Machine-learning estimates, not calculations

Calculations on Br on N's site next to interstitial Li in wurtzite GaN with ML-estimated HSE06 yield a binding energy, neutral complex from neutral partners of 0.23 eV.
Calculations on the B_N substitutional defect and an interstitial F atom on neighbouring sites in h-BN in P63/mmc with ML-predicted HSE06 yield an energy gain upon B_N(-2) + F_i(-1) → B_N–F_i(-3) of -0.66 eV.